Output of a DFT surrogate for real and hypothetical materials:

Fm-3m Rb2S(110) on P4mm BaTiO3(100)
functional: ML-r2SCAN+rVV10 with HSE06 band edges
valence band lineup (Rb₂S measured from BaTiO₃): 1.6 eV

film of rhombohedral LaAlO₃(112̄0) on cubic InSb(110)
functional: ML-r2SCAN+rVV10 with HSE06 band edges
valence band lineup (LaAlO₃ measured from InSb): -3.3 eV

film of tetragonal Th₂N₂Te(102) on trigonal SrMg₂Bi₂(0001)
functional: ML-r2SCAN+rVV10 with HSE06 band edges
valence band lineup (Th₂N₂Te measured from SrMg₂Bi₂): -1.2 eV

film of hexagonal MoS₂(0001) on hexagonal perovskite Ba₅Ta₄O₁₅(0001)
functional: ML-r2SCAN+rVV10 with HSE06 band edges
valence band lineup (MoS₂ measured from Ba₅Ta₄O₁₅): 0.5 eV

Ibam SiSe2(100) on I4/mmm KAgO(110)
functional: ML-r2SCAN+rVV10 with HSE06 band edges
valence band lineup (SiSe₂ measured from KAgO): -1.5 eV

film of cubic GeTe(110) on rhombohedral RbTmS₂(0001)
functional: ML-r2SCAN+rVV10 with HSE06 band edges
remark: 4f levels left out
valence band lineup (GeTe measured from RbTmS₂): 0.0 eV

film of monoclinic YTaO₄(001) on trigonal SnSe₂(0001)
functional: ML-r2SCAN+rVV10 with HSE06 band edges
valence band lineup (YTaO₄ measured from SnSe₂): -2.0 eV

film of cubic SiGe(110) on cubic InP(110)
functional: ML-r2SCAN+rVV10 with HSE06 band edges
valence band lineup (SiGe measured from InP): 0.8 eV

film of orthorhombic TlAgTe(101) on hexagonal CdO(112̄0)
functional: ML-r2SCAN+rVV10 with HSE06 band edges
valence band lineup (TlAgTe measured from CdO): 1.5 eV

film of orthorhombic P₂O₅(100) on cubic CsPbCl₃(110)
functional: ML-r2SCAN+rVV10 with HSE06 band edges
valence band lineup (P₂O₅ measured from CsPbCl₃): -5.7 eV

P-3m1 Ge2Sb2Te5(0001) on R-3m KLuS2(10-14)
functional: ML-r2SCAN+rVV10 with HSE06 band edges
valence band lineup (Ge₂Sb₂Te₅ measured from KLuS₂): 0.8 eV

film of cubic RbGeI₃(110) on monoclinic SrNb₂O₆(010), fit 2
functional: ML-r2SCAN+rVV10 with HSE06 band edges
valence band lineup (RbGeI₃ measured from SrNb₂O₆): 3.6 eV

film of monoclinic HfSe₃(001) on cubic InP(110)
functional: ML-r2SCAN+rVV10 with HSE06 band edges
valence band lineup (HfSe₃ measured from InP): -0.2 eV

P41212 SiO2(100) on R-3m RbLaSe2(10-14)
functional: ML-r2SCAN+rVV10 with HSE06 band edges
valence band lineup (SiO₂ measured from RbLaSe₂): -2.9 eV

film of cubic InAs(110) on cubic MgSe₂(100)
functional: ML-r2SCAN+rVV10 with HSE06 band edges
valence band lineup (InAs measured from MgSe₂): 0.7 eV

film of tetragonal Sr₂ZnN₂(001) on orthorhombic Sb₂Se₃(100)
functional: ML-r2SCAN+rVV10 with HSE06 band edges
valence band lineup (Sr₂ZnN₂ measured from Sb₂Se₃): 0.8 eV

film of hexagonal InN(101̄0) on tetragonal Bi₂O₂Se(101)
functional: ML-r2SCAN+rVV10 with HSE06 band edges
valence band lineup (InN measured from Bi₂O₂Se): -0.3 eV

film of cubic C(110) on tetragonal Ba₂CaWO₆(110)
functional: ML-r2SCAN+rVV10 with HSE06 band edges
valence band lineup (C measured from Ba₂CaWO₆): 1.5 eV

film of tetragonal CuInSe₂(101) on rhombohedral AgInO₂(0001)
functional: ML-r2SCAN+rVV10 with HSE06 band edges
valence band lineup (CuInSe₂ measured from AgInO₂): 0.6 eV

Pmc21 ScAlN2(100) [wurtzite (11-20)] on Cmc21 BaZnF4(110)
functional: ML-r2SCAN+rVV10 with HSE06 band edges
valence band lineup (ScAlN₂ measured from BaZnF₄): 3.6 eV

film of cubic PbS(110) on proustite Ag₃AsS₃(112̄0)
functional: ML-r2SCAN+rVV10 with HSE06 band edges
valence band lineup (PbS measured from Ag₃AsS₃): 0.2 eV

film of tetragonal SnO(001) on trigonal La₂O₂Se(0001)
functional: ML-r2SCAN+rVV10 with HSE06 band edges
valence band lineup (SnO measured from La₂O₂Se): 0.5 eV

film of cubic ZnS(110) on cubic Ge(100), fit 2
functional: ML-r2SCAN+rVV10 with HSE06 band edges
valence band lineup (ZnS measured from Ge): -2.0 eV

film of tetragonal BaCu₂O₂(100) on orthorhombic Gd₃NbO₇(010)
functional: ML-r2SCAN+rVV10 with HSE06 band edges
remark: 4f levels left out
valence band lineup (BaCu₂O₂ measured from Gd₃NbO₇): 1.5 eV

film of wurtz-stannite Cu₂HgSiSe₄(110) on orthorhombic BaCl₂(001)
functional: ML-r2SCAN+rVV10 with HSE06 band edges
valence band lineup (Cu₂HgSiSe₄ measured from BaCl₂): 2.4 eV

R-3m KYS2(0001) on Pnma Ca3AsN(100)
functional: ML-r2SCAN+rVV10 with HSE06 band edges
valence band lineup (KYS₂ measured from Ca₃AsN): -2.4 eV

film of orthorhombic Si₂N₂O(110) on cubic BN(110)
functional: ML-r2SCAN+rVV10 with HSE06 band edges
valence band lineup (Si₂N₂O measured from BN): -0.1 eV

R-3 CaSnO3(0001) on Fm-3m Na2Se(111)
functional: ML-r2SCAN+rVV10 with HSE06 band edges
valence band lineup (CaSnO₃ measured from Na₂Se): -1.9 eV

film of delafossite CuCrO₂(11̄02) on TiSi2-type RuAl₂(111), fit 2
functional: ML-r2SCAN+rVV10 with HSE06 band edges
valence band lineup (CuCrO₂ measured from RuAl₂): -2.2 eV

film of triclinic In₄Sn₃O₁₂(001) on tetragonal ZnF₂(100)
functional: ML-r2SCAN+rVV10 with HSE06 band edges
valence band lineup (In₄Sn₃O₁₂ measured from ZnF₂): 1.2 eV

film of antifluorite Li₂O(111) on tetragonal SnF₄(001)
functional: ML-r2SCAN+rVV10 with HSE06 band edges
valence band lineup (Li₂O measured from SnF₄): 4.6 eV

film of cubic AlP(110) on cubic ZnGa₂O₄(110)
functional: ML-r2SCAN+rVV10 with HSE06 band edges
valence band lineup (AlP measured from ZnGa₂O₄): 2.5 eV